# ML estimates for known or invented materials

At the ML-RPBE level, the (011) surface plane of Mo4C3 [Imm2, orthorhombic] shows an OH adsorption energy using the revised PBE functional of Hammer, Hansen and Nørskov of -1.11 eV.
At the ML-DFT-r2SCAN level, the (21-30) surface plane of LaPdSb [P6_3mc, hexagonal] shows a r²SCAN ΔE_ads(H) of -0.56 eV.
According to ML-DFT-r2SCAN, the (2-11) surface of Sc3Ti9BSb3C6 [P1] has a r²SCAN ΔE_ads(F) of -2.69 eV.
At the ML model of the study of adsorption in HSE06 (starting from r2SCAN's structures) level, the (100) surface plane of Al2PbGeP4 [I-4, tetragonal] shows a S adsorption energy (HSE06) of -1.22 eV.
At the ML-RPBE level, the (100) surface plane of CaHfNi2 [P4/mmm, tetragonal] shows a H adsorption energy (RPBE) of -0.66 eV.
At the ML-RPBE level, the (116) surface plane of r-TiAl2 shows a S adsorption energy (RPBE) of -2.31 eV.
At the ML-DFT-r2SCAN level, the (111) surface of Rb2Ni2CoS4 [Fmmm] shows a DFT-r2SCAN OH adsorption energy of 0.27 eV.
At the ML-RPBE level, the (110) surface plane of Mn3Ge [Fm-3m, cubic] shows a CH3 adsorption energy using the revised PBE functional of Hammer, Hansen and Nørskov of 0.44 eV.
At the ML model of the study of adsorption in HSE06+D4 (starting from r2SCAN's structures) level, the (0001) surface plane of La2MgHfO6 [R3, rhombohedral] shows a ΔE_H* (HSE06+D4) of 1.12 eV.
At the ML-DFT-r2SCAN level, the (111) surface of Sc6Nb2C7 [Fm-3m] shows a r²SCAN ΔE_ads(H) of -1.35 eV.
According to an ML model of the study of adsorption in HSE06+D4 (starting from r2SCAN+rVV10's structures), the (11-1) surface plane of Sr3In2As4 [C2/c, monoclinic] has a ΔE_S* (HSE06+D4) of -0.85 eV.
According to ML-DFT-r2SCAN, the (01-11) surface plane of YAl2In2 [P-3m1, trigonal] has a r²SCAN ΔE_ads(Cl) of -1.83 eV.
At the ML-DFT-r2SCAN level, the (110) surface plane of Ba2Ag6As5 [I4/mmm, tetragonal] shows a DFT-r2SCAN CO adsorption energy of -0.60 eV.
According to an ML model of the study of adsorption in HSE06+D4 (starting from r2SCAN's structures), the (11-20) surface plane of La6RuSb2 [P-62m, hexagonal] has a ΔE_F* (HSE06+D4) of -3.34 eV.
At the ML model of the study of adsorption in HSE06 (starting from r2SCAN's structures) level, the (11-20) surface plane of TiZn2MoPN3 [R3m, rhombohedral] shows a H adsorption energy (HSE06) of -0.93 eV.
At the ML-RPBE level, the (02-21) surface plane of Zr3Ti9Al4In12Ir4 [R3m, rhombohedral] shows a H adsorption energy (RPBE) of -0.78 eV.
At the ML-DFT-r2SCAN level, the (20-1) surface plane of Sr8As4Se3 [C2/m, monoclinic] shows a r²SCAN ΔE_ads(O) of -0.46 eV.
At the ML-DFT-r2SCAN level, the (120) surface plane of PtAuIn [Pmc2_1, orthorhombic] shows a DFT-r2SCAN NH3 adsorption energy of -0.76 eV.
At the ML model of the study of adsorption in HSE06 (starting from r2SCAN's structures) level, the (111) surface plane of BaGaBi2 [Cmcm, orthorhombic] shows a H adsorption energy (HSE06) of 0.15 eV.
At the ML-RPBE level, the (10-11) surface plane of Nb3Mo3Mn2 [R32, rhombohedral] shows an O adsorption energy (RPBE) of -1.98 eV.
At the ML model of the study of adsorption in HSE06 (starting from r2SCAN's structures) level, the (116) surface plane of Pt7SnS2 [I4/mmm, tetragonal] shows an O adsorption energy (HSE06) of 1.27 eV.
At the ML model of the study of adsorption in HSE06 (starting from r2SCAN's structures) level, the (10-14) surface plane of ScFe3Co2Se9 [R-3m, rhombohedral] shows a S adsorption energy (HSE06) of 0.04 eV.
According to ML-RPBE, the (010) surface of Ca5Y5Mn2Ni2 [Pmm2] has a H adsorption energy (RPBE) of -0.76 eV.
At the ML-RPBE level, the (100) surface plane of ScP [Fm-3m, cubic] shows a C adsorption energy (RPBE) of 3.81 eV.